{"formula": "bilayer of HfNCl", "xc": "ML-r²SCAN+rVV10", "remark": "this method failed a lab check", "work of separation [J/m2]": 0.251}
{"formula": "bilayer of CoSb2O3I2", "xc": "ML-r²SCAN+rVV10", "remark": "this method failed a lab check", "work of separation [J/m2]": 0.248}
{"formula": "bilayer CaMoTeO6", "xc": "ML-r²SCAN+rVV10", "remark": "this method failed a lab check", "work of separation [J/m2]": 0.477}
{"formula": "bilayer of NbSe4Rh", "xc": "ML-r²SCAN+rVV10", "remark": "this method failed a lab check", "work of separation [J/m2]": 0.353}
{"formula": "bilayer of NbFeTe2", "xc": "ML-r²SCAN+rVV10", "remark": "this method failed a lab check", "work of separation [J/m2]": 0.356}
{"formula": "bilayer of NiCTeO3F3", "xc": "ML-r²SCAN+rVV10", "remark": "this method failed a lab check", "work of separation [J/m2]": 0.323}
{"formula": "bilayer of Nb3SiTe6", "xc": "ML-r²SCAN+rVV10", "remark": "this method failed a lab check", "work of separation [J/m2]": 0.360}
{"formula": "bilayer of NbReTe4", "xc": "ML-r²SCAN+rVV10", "remark": "this method failed a lab check", "work of separation [J/m2]": 0.347}
{"formula": "bilayer Ta2MoSe6", "xc": "ML-r²SCAN+rVV10", "remark": "this method failed a lab check", "work of separation [J/m2]": 0.362}
{"formula": "bilayer of GeH", "xc": "ML-r²SCAN+rVV10", "remark": "this method failed a lab check", "work of separation [J/m2]": 0.219}
{"formula": "bilayer of PdTeSe", "xc": "ML-r²SCAN+rVV10", "remark": "this method failed a lab check", "work of separation [J/m2]": 0.597}
{"formula": "bilayer of TiCdTeO6", "xc": "ML-r²SCAN+rVV10", "remark": "this method failed a lab check", "work of separation [J/m2]": 0.454}
{"formula": "bilayer of CdInGaTe4", "xc": "ML-r²SCAN+rVV10", "remark": "this method failed a lab check", "work of separation [J/m2]": 0.265}
{"formula": "bilayer SbReTe4", "xc": "ML-r²SCAN+rVV10", "remark": "this method failed a lab check", "work of separation [J/m2]": 0.345}
{"formula": "bilayer WS2 (group 160)", "xc": "ML-r²SCAN+rVV10", "remark": "this method failed a lab check", "work of separation [J/m2]": 0.344}
{"formula": "bilayer of LiTa2S4", "xc": "ML-r²SCAN+rVV10", "remark": "this method failed a lab check", "work of separation [J/m2]": 0.395}
{"formula": "bilayer of Sb2CS2", "xc": "ML-r²SCAN+rVV10", "remark": "this method failed a lab check", "work of separation [J/m2]": 0.320}
{"formula": "bilayer of TaRuS4", "xc": "ML-r²SCAN+rVV10", "remark": "this method failed a lab check", "work of separation [J/m2]": 0.364}
{"formula": "bilayer of NbCaTi3", "xc": "ML-r²SCAN+rVV10", "remark": "this method failed a lab check", "work of separation [J/m2]": 0.368}
{"formula": "bilayer of CrOBr", "xc": "ML-r²SCAN+rVV10", "remark": "this method failed a lab check", "work of separation [J/m2]": 0.251}
{"formula": "bilayer of CuS2Br", "xc": "ML-r²SCAN+rVV10", "remark": "this method failed a lab check", "work of separation [J/m2]": 0.271}
{"formula": "bilayer of ZrTe3", "xc": "ML-r²SCAN+rVV10", "remark": "this method failed a lab check", "work of separation [J/m2]": 0.376}
{"formula": "bilayer NiAs2Te4", "xc": "ML-r²SCAN+rVV10", "remark": "this method failed a lab check", "work of separation [J/m2]": 0.382}
{"formula": "bilayer of SeBi2I4", "xc": "ML-r²SCAN+rVV10", "remark": "this method failed a lab check", "work of separation [J/m2]": 0.208}